Machine-learning estimates, not calculations

Formula  Theory  Remark  Work of separation [J/m²]
monoclinic Bi2O3(010) on a trigonal Te(10-10) substrate  ML-r²SCAN+rVV10  -  0.24
C11b TaNi2(001) on a hexagonal Zn(0001) substrate  ML-r²SCAN+rVV10  -  3.18
cubic LaCd(110) on an orthorhombic Ru5Si3(110) substrate  ML-r²SCAN+rVV10  -  3.33
hexagonal PtSn(10-11) on a NaCl-type InTe(110) substrate  ML-r²SCAN+rVV10  -  1.53
cubic PdCu3(100) on a scheelite-type CaWO4(001) substrate  ML-r²SCAN+rVV10  this method failed a lab check: work of separation  0.86
cubic NiAl(110) on a rhombohedral NaInSe2(11-20) substrate  ML-r²SCAN+rVV10  this method failed a lab check: work of separation  1.42
Pm-3m HfRu(110) on P-3m1 PtSe2(0001)  ML-r²SCAN+rVV10  -  2.12
hexagonal Cd(0001) on a tetragonal Bi2O2Se(112) substrate  ML-r²SCAN+rVV10  this method failed a lab check: work of separation  0.68
cubic Laves phase ZrW2(110) on a cubic PbTiO3(110) substrate  ML-r²SCAN+rVV10  this method failed a lab check: work of separation  3.5
Pm-3m FeRh(110) on P6/mmm ThNi2(10-10)  ML-r²SCAN+rVV10  -  3.85
hexagonal Ti2AlC(0001) on a cubic ScS(100) substrate  ML-r²SCAN+rVV10  -  2.53
Sn(100) on CoSi(001) (FeSi structure)  ML-r²SCAN+rVV10  this method has passed no lab check, and failed one on pairs that react  1.82